According to ML-r2SCAN with HSE06 band edges, NbIr on α-Ga2O3(11-20) (remark: this method failed a lab check) has an n-type Schottky barrier height of 0.7 eV.
At the ML-r2SCAN+rVV10 with HSE06 band edges level, rock-salt HoAs (100)/tetragonal WO3 (001), lattice match 2 (remark: this method failed a lab check; 4f levels left out) shows an n-type Schottky barrier height of -0.6 eV.
At the ML-r²SCAN level, ErZn12/diamond (001) shows a specific interface energy γ_i of 4.0 J/m^2.
According to ML-r2SCAN+U, LiCuPO4 (space group Imma) has an elastic shear modulus of 53 GPa.
At the ML-r2SCAN+rVV10 level, the (0001) surface of CsMgCl3 (space group P63/mmc) (from the bulk band edges) shows an ionization energy of 7.1 eV.
At the ML-r²SCAN level, Cu2Pd2PtRh2 (space group I-42m) shows an elastic shear modulus of 77 GPa.
At the ML-r2SCAN, without spin-orbit coupling, averaged at 300 K, over all directions level, triclinic PbHg3MgZn4Sn3O16 (space group P1) shows an avg. m_h* of 4 m0.
According to ML-r2SCAN+U, orthorhombic dilithium tetrachlorocuprate(II) (Li2CuCl4) (space group Cmmm) (remark: without LO-TO splitting) has a maximum zone-center phonon frequency (no LO-TO splitting) of 338 1/cm.
At the ML-HSE level, triclinic Mg2Ni[B(OH)4]2(OH)4 (space group P-1) shows a high-frequency dielectric constant ε_∞ of 2.5.
According to ML-HSE06 + SOC, MgS0.4375Se0.5625/In0.4375Al0.5625As on InP(001) (remark: this method failed a lab check) has a barrier height for electrons going from MgS0.4375Se0.5625 to In0.4375Al0.5625As of -0.4 eV.
According to ML-r2SCAN+rVV10, monoclinic C2H12YAs2O11P3 (space group Cc) has a hole effective mass m_p* of 10 m0.
According to ML-r2SCAN with HSE06 band edges, Ba vacancy in Ba2GaNbO6 (space group I4/m) (in the growth that favours it most) (remark: further charges may be stable) has a formation energy with the Fermi level at midgap of 0.8 eV.
According to ML-r2SCAN+U, triclinic Rb2MgV5O10 (space group P-1) has a conduction-band effective mass of 8 m0.
According to an ML model of a learned potential, non-crystalline 29.9Al2O3·58.4MgO·11.7TiO2 has a volumetric mass density of 3.0 g/cm³.
According to ML-r²SCAN, tetragonal ZrTi4VPd (space group I-42m) has a bulk modulus B of 118 GPa.
At the ML-r²SCAN level, the (100) surface of Nb2Cr3Mn (space group F-43m) shows a surface energy γ of 3.1 J/m^2.
At the ML-r²SCAN level, AuGa2/Ge (001) shows a specific interface energy γ_i of 0.7 J/m^2.
According to ML-r2SCAN with HSE06 band edges, Sc_Cs in tetragonal Cs2SrSiO4 (space group I-4m2) (remark: further charges may be stable) has an ε(+1/0) − E_v of 4.6 eV.
According to ML-r2SCAN with HSE06's shift, amorphous Ge7Te89S4 (remark: a learned potential made the glass; this method failed a lab check) has a predicted Tauc bandgap E_g of 0.5 eV.
At the ML-r2SCAN+rVV10 level, Fe (110) in contact with Li2O (110) (antifluorite type) (remark: this method failed a lab check) shows a separation work of 1.5 J/m^2.
According to ML-r2SCAN+U+rVV10, monoclinic FrKMnCl4 (space group P21/m) has a predicted band-gap energy of 4.6 eV.
At the ML-HSE level, non-crystalline 80.2SiO2·19.8Y2O3 (remark: a learned potential made the glass) shows a predicted band gap including tail states of 5.8 eV.
According to ML-r²SCAN, orthorhombic HfAlCuRh5 (space group Immm) has a predicted band-gap energy of 0.0 eV.
At the ML-r2SCANh level, orthorhombic CdGaON (space group Pca21) shows an E_form of -0.9 eV/atom.
At the ML-HSE06 + SOC level, the interface of InxGa1−xAs (x = 0.625) with Al0.375Ga0.625As0.875Sb0.125, (110) orientation, at the in-plane lattice constant of In0.5Al0.5As (remark: this method failed a lab check) shows a barrier height for holes going from In0.625Ga0.375As to Al0.375Ga0.625As0.875Sb0.125 of 0.0 eV.
According to ML-r2SCAN+rVV10, Ir (111) in contact with Al2SiO5 (001) (andalusite type) (remark: this method failed a lab check) has a separation work of 1.0 J/m^2.
At the ML-r2SCAN+rVV10 level, trigonal CsLiMnCl6 (space group P312) shows a predicted band-gap energy of 1.4 eV.
According to ML-r2SCAN+rVV10, C4H7FrO6 (space group R32) (remark: without LO-TO splitting) has a maximum zone-center phonon frequency (no LO-TO splitting) of 3201 1/cm.
At the ML-r2SCAN+rVV10 level, monolayer MoSi2N4 on Pt3Sn(111) shows an unrelaxed separation energy per unit area of 0.5 J/m^2.
According to ML-r²SCAN, cubic TiCoIrGa (space group F-43m) has a free-carrier plasma frequency of 3.1 eV.
At the ML-r²SCAN level, tetragonal VNi2Cu (space group P4/mmm) shows a predicted band-gap energy of 0.0 eV.
At the ML-r2SCAN+U level, CrMn2O4 (space group I41/amd) shows a hole effective mass m_p* of 3.0 m0.